# Surrogate-model predictions for real and hypothetical materials (not simulated directly)

Calculations on Ge3Fe3N in Fd-3m with ML-r²SCAN yield a magnitude of the spin polarisation of the Fermi-level density of states of 1 %.

Calculations on Sr$_3$Os$_4$Ti$_4$ in No. 217 with ML-r²SCAN yield an absorptive part of the interband relative permittivity at 3 eV of 16.

Calculations on Sc$_3$NbRu$_4$ in No. 139 with ML-r²SCAN yield an rms band velocity at the Fermi level of 7.3 ×10⁵ m/s.

With ML-r²SCAN, we obtain for Zr$_3$Al$_2$Si$_2$ in No. 4 a vibrational free energy at 100 K of 43 meV/atom.

Calculations on Au(100) deposited on trigonal La$_2$O$_3$(0001) with ML-r²SCAN+rVV10 yield a minimum atom–atom distance between film and substrate of 2.4 Å.

Calculations on LiBaP in No. 187 with ML-r²SCAN+rVV10 shifted to the HSE06 gap yield an ordinary refractive index at 589 nm of 3.4.

With ML-r²SCAN+rVV10 shifted to the HSE06 gap, we obtain for N20H5I5 in P-1 a Δn(λ → ∞) of 0.5.

With ML-r²SCAN, we obtain for Ge$_5$Ag$_4$Zn in No. 123 a N(E$_F$) of 0.37 per eV per atom.

With ML-r²SCAN+rVV10, we obtain for Ba$_2$La$_2$Sb$_4$PtAu$_3$ in No. 164 a volume-normalised absorption cross-section of a small spherical particle in water over 700–1350 nm of 4.4 μm²/μm³.

Calculations on KRaAsS$_4$ in No. 11 with ML-r²SCAN+rVV10 yield a mean atomic volume of 29 Å3/atom.

With ML-HSE, we obtain for S2O5F2 in P-421c a predicted min. direct gap of 8.2 eV.

Calculations on TiAlFeCuBi$_4$O$_{12}$ in No. 43 with ML-r²SCAN+U yield a mean atomic volume of 13 Å3/atom.